Estimated by a model fitted to DFT

Task: estimate the ML-HSE06 result for the nearest-neighbour configuration of a single Cl interstitial and C at a site normally held by As in zinc-blende AlAs.
Answer: binding energy with the Fermi level at mid-gap 1 eV

Task: estimate the surrogate HSE06 result for a complex of Mg substituting for Zr and Nb occupying one Zr site at nearest-neighbour separation in baddeleyite (ZrO2).
Answer: fixed-charge binding energy for Mg_Zr(-2) + Nb_Zr(-1) → Mg_Zr–Nb_Zr(-3) -0.3 eV

Q: What does ML-estimated HSE06 give for a complex of Li on the Al site and Nb replacing an Al atom in α-Al2O3 in R-3c?
A: The binding energy (attraction positive) for Li_Al(-2) + Nb_Al(0) → Li_Al–Nb_Al(-2) is 0.2 eV.

Q: What does ML-estimated HSE06 give for the B-on-Si substitution in the first coordination shell of one F atom in an interstitial position in 4H-SiC?
A: The binding energy, neutral complex from neutral partners is 3.51 eV.